Task: estimate the ML-r2SCAN+U result for Na2NiO2 (I4/mmm) (remark: without LO-TO splitting).
Answer: ω_max(Γ) 771 cm^-1

Q: What does ML-r2SCAN+rVV10 give for SnOCNF (Pnma, No. 62) (remark: without LO-TO splitting)?
A: The ω_max(Γ) is 2260 cm^-1.

Task: estimate the ML-DFT-r2SCAN result for CdSrCaSeO6 (F-43m) (remark: without LO-TO splitting).
Answer: ω_max(Γ) 760 cm^-1

Q: What does ML-DFT-r2SCAN give for Sn3Ti5KAs3O24 (R-3c, No. 167) (remark: without LO-TO splitting)?
A: The ω_max(Γ) is 900 cm^-1.

Q: What does ML-r2SCAN+rVV10 give for Pa2RbFrI4Br16 (P-1, No. 2) (remark: without LO-TO splitting)?
A: The ω_max(Γ) is 229 cm^-1.

Task: estimate the ML-r2SCAN0 result for Al7In8Zn8BO32 (Fmm2, No. 42) (remark: without LO-TO splitting).
Answer: ω_max(Γ) 916 cm^-1

Q: What does ML-DFT-r2SCAN give for Ca2Cu3SbO6 (R-3c, No. 167) (remark: without LO-TO splitting)?
A: The ω_max(Γ) is 735 cm^-1.

Q: What does ML-DFT-r2SCAN give for Sr2ZnN2 (I4/mmm) (remark: without LO-TO splitting)?
A: The ω_max(Γ) is 687 cm^-1.

Task: estimate the ML-r2SCAN+rVV10 result for NbScTe2Se3 (Pmm2, No. 25) (remark: without LO-TO splitting).
Answer: ω_max(Γ) 296 cm^-1

Task: estimate the ML-r2SCAN+rVV10 result for La3As2P (P-3m1) (remark: without LO-TO splitting).
Answer: ω_max(Γ) 224 cm^-1

Task: estimate the ML-r2SCAN+U result for Sr2Ti3O8 (C2/m) (remark: without LO-TO splitting).
Answer: ω_max(Γ) 692 cm^-1

Task: estimate the ML-r2SCANh result for Cr3RbS5 (C2/m, No. 12) (remark: without LO-TO splitting).
Answer: ω_max(Γ) 391 cm^-1

Q: What does ML-DFT-HSE06 give for Zr2MgSrO6 (R-3, No. 148) (remark: without LO-TO splitting)?
A: The ω_max(Γ) is 687 cm^-1.

Task: estimate the ML-DFT-r2SCAN result for SnIrMnHf (Cm, No. 8) (remark: without LO-TO splitting).
Answer: ω_max(Γ) 210 cm^-1

Task: estimate the ML-r2SCANh result for Ti3BiCaNaO3F12 (Cc, No. 9) (remark: without LO-TO splitting).
Answer: ω_max(Γ) 897 cm^-1

Q: What does ML-r2SCAN+rVV10 give for TiAs2O7 (C2/c, No. 15) (remark: without LO-TO splitting)?
A: The ω_max(Γ) is 998 cm^-1.